Surrogate-model predictions

We ran ML-predicted HSE06 on the N_O-P_Hf complex in monoclinic HfO2 [P21/c] (remark: shallow levels aren't counted) and found that its transition level above valence band (+4/+3) is 1.68 eV.

When a Ga_Al substitution beside boron on the aluminum site in α-Al2O3 is calculated with ML-estimated HSE06 (remark: shallow levels aren't counted), the ε(+1/0) − E_V is 0.86 eV.

When the 1NN complex of Al occupying one Zr site with the N interstitial in monoclinic ZrO2 [P21/c] is calculated with ML-predicted HSE06 (remark: shallow levels aren't counted), the +2/+1 charge-state transition energy above the VBM is 1.67 eV.